Surrogate-model predictions

At the estimated DFT-r2SCAN level, vanadium migration by the interstitial mechanism in SnO2 (space group P42/mnm) (rutile, charge +5) shows a migration barrier of 0.65 eV.

At the estimated HSE06 level, the P_O-Sn_Ga complex in β-Ga2O3 shows a binding energy associated with P_O(+3) + Sn_Ga(+1) → P_O–Sn_Ga(+4) of -1.26 eV.

At the surrogate hybrid DFT (HSE06) level, interstitial vanadium diffusion in disilicon dinitride oxide (space group Cmc2₁) (orthorhombic, 3+ charge state) shows a migration barrier of 0.92 eV.

According to ML-HSE06, F on the O site next to W on the Zr site in monoclinic ZrO2 has a binding energy of the pair in charge state +3 of -0.38 eV.

According to surrogate HSE06, the 1NN complex of a single In atom replacing Zn with Ti occupying one Zn site in zinc-blende ZnS (space group F-43m) has a pair binding energy for a Fermi level at the conduction band's bottom of 0.35 eV.

At the estimated HSE06 level, the Ba_Hf-Mn_Hf pair in monoclinic HfO2 (remark: shallow levels aren't counted) shows a transition level above valence band (-2/-3) of 2.38 eV.

At the estimated HSE06 level, one Si atom in place of a host C atom directly beside a single Cl atom replacing Si in 4H-SiC shows an energy lowering upon pairing, Cl_Si(0) + Si_C(0) → Cl_Si–Si_C(0) of 1.75 eV.

According to estimated HSE06, the C_N-Sn_Al pair in wurtzite AlN has an equilibrium binding energy at the conduction band's bottom of -0.07 eV.

At the ML-HSE06 level, a complex of substitutional C on the N sublattice and a Fe_B substitution in h-BN (space group P63/mmc) shows an energy released by the reaction C_N(-1) + Fe_B(0) → C_N–Fe_B(-1) of 0.62 eV.

According to ML-HSE06, a nearest-neighbor pair of interstitial H and interstitial Fe in zinc-blende InP has a binding energy (positive if they attract) (Fe_i(+1) + H_i(+1) → Fe_i–H_i(+2)) of -0.13 eV.

At the ML-HSE06 level, a P_Cu substitution next to Y substituting for Cu in Cu2O (space group Pn-3m) shows a binding energy associated with P_Cu(0) + Y_Cu(+2) → P_Cu–Y_Cu(+2) of 0.6 eV.

According to surrogate r2SCAN, vacancy-mediated S_Ti (V_Ti partner) in rock-salt TiC has a migration barrier of 5.02 eV.